* antimony [C2/m], Na at infinite dilution: ML-r2SCAN+rVV10 heat of solution from its element -0.20 eV
* Ba2Cu3P4 [Ibam]: ML-r2SCAN shear modulus 43.0 GPa
* Tl3CrTi2S6 [C2/m]: ML-r2SCAN+D4, from the Fermi surface mean plasma frequency 1.78 eV
* Ag₆VCl₁₂ [R3̄]: ML-r2SCAN bulk modulus 29.1 GPa
* Ba15Bi9Sb4Br3O43 [P63/m], at 300 K: ML-r2SCAN isotopically pure lattice thermal conductivity 0.91 W/(m K)
* MgAgAuAl [F-43m], (331) surface: ML-r2SCAN adsorption energy of F by r2SCAN -1.88 eV
* Mn2Zn10Bi3As [R3m]: ML-r2SCAN predicted band gap 0.00 eV
* Mo [Im-3m], dilute Ga solute: ML-r2SCAN heat of solution from its element -0.22 eV
* Cs₇ZnFe₂Cu₂O₁₁ [P1̄]: ML-HSE06 electronic permittivity 3.53
* LaPb₃ contact to Ge(111): ML-r2SCAN with HSE06 band edges (remark: this method failed a lab check) electron barrier 0.40 eV
* V5O8 [C2/m]: ML-r2SCAN (remark: without LO-TO splitting) top optical phonon 709 cm-1
* Li2CrFe3F13 [P42/nmc], at 300 K: ML-r2SCAN+U isotopically pure lattice thermal conductivity 3.3 W/(m K)
* Li2Hf3Ta2O4N2 [Amm2], (010) surface: ML-r2SCAN work function 3.11 eV
* CaPd₅P [P4/mmm]: ML-r2SCAN bulk modulus 138 GPa
* LiSi₄GeAs₅ [P2₁/c]: ML-r2SCAN+rVV10 energy of formation -0.18 eV/atom
* Zn₁₄Ag₂Ge₇SeS₂₈ [Fdd2]: ML-r2SCAN (remark: without LO-TO splitting) top optical phonon 408 cm-1
* aluminum containing dissolved hydrogen at 850 kelvin: ML-r2SCAN free energy of segregation to grain boundaries -0.18 eV
* lanthanum gallate [Pnma], oxygen vacancy (VO): ML-DD-RSH-CAM (remark: further charges may be stable) transition level above valence band (+1/0) 4.24 eV
* Nd₂ScTe [Cmcm], neutral scandium vacancy (VSc), Sc-rich: ML-r2SCAN+rVV10 defect formation energy 1.35 eV
* CuPdVO6 [P21212], neutral O vacancy, O-rich: ML-r2SCAN defect formation energy 0.40 eV
* copper containing dissolved bismuth at 500 kelvin: ML-r2SCAN free energy of segregation to grain boundaries -1.04 eV
* NdCoSb₂ [P4/nmm]: ML-r2SCAN plasma frequency 3.66 eV
* Nb4N [Cmmm], (110) surface: ML-r2SCAN surface energy 2.61 J/m2
* Li2MgGe [Pmmn]: ML-HSE06 predicted band gap 0.04 eV